# Neural-network predictions for real and hypothetical materials (not simulated directly)

formula; symmetry; system; method; remark; result
KCrP2SeS6; C2; -; ML-r2SCAN+rVV10; -; hole effective mass m_p* 3 m_0
ZnLu2Se4; #62; zirconium-on-lutetium substitution; ML-r2SCAN with HSE06 band edges; further charges may be stable; acceptor ionization energy (0/−1) 2.5 eV
Ba2SrO3; Immm; La on Sr's site; ML-HSE06; further charges may be stable; trap level E_t − E_v (+1/0) 3.6 eV
amorphous Ti65Hf35 oxynitride with 44% N; -; -; ML-r²SCAN; a learned potential made the glass; static dielectric constant ε_0 31